Estimates, from a fitted model

For each compound: ML-estimated bulk modulus B [GPa]; ML-estimated θ_D [K]; ML-estimated enthalpy of formation ΔH_f [eV/atom]; ML-estimated average volume per atom [Å³]; ML-estimated Hill shear modulus [GPa]
OSZr$_2$ (#194) = 163 398 -2.28 14.92 77
Zn$_{2.5}$Sn$_{0.5}$O = 69 234 -0.66 15.56 22.3
Ni$_4$Ru (#225) = 217 445 0.03 11.48 93
tetragonal PbTmO2Cl (I4/mmm) = 58 219 -2.56 18.48 26.7
BaCo$_2$Sb$_2$ = 56 247 -0.47 22.9 33.3
OsSb$_3$ = 110 268 -0.19 23.7 63
Ag$_2$BrF·H$_2$N = 28.4 162 -0.52 14.99 8.5
Sb8O3 = 51 223 -0.56 23.1 25.9
N$_6$P$_3$Y = 137 634 -0.96 11.25 84
Cl$_3$LaO$_9$ = 33.6 266 -0.79 15.01 13.7
Fe$_{2.25}$Rh$_{0.75}$N$_{1.1}$ = 187 379 -0.17 10.86 77
DyGe2Pt2 = 146 196 -0.90 18.09 28.3
Cs2TiHF7 = 17.0 191 -3.12 17.65 9.2
AsIrMn = 144 276 -0.36 15.18 59
TaTe$_3$ = 43.5 168 -0.36 27.2 21.4
Al$_2$C$_3$ (#12) = 171 795 -0.02 10.50 98
BO$_8$S$_2$V = 25.7 407 -1.83 12.05 25.8
Cu$_6$Eu = 90 279 -0.10 15.05 36.7
ScTe$_8$V$_4$ (#216) = 56 218 -0.66 24.4 27.2
FeNNb$_3$ = 242 405 -0.58 13.88 108
CaK$_2$O$_2$ = 49.9 384 -2.08 18.58 24.9
TiNi4Te2O10 = 116 449 -1.57 11.64 58
titanium monofluoride = 85 423 -2.10 12.57 44.1
B50O2 = 196 1294 -0.25 7.47 173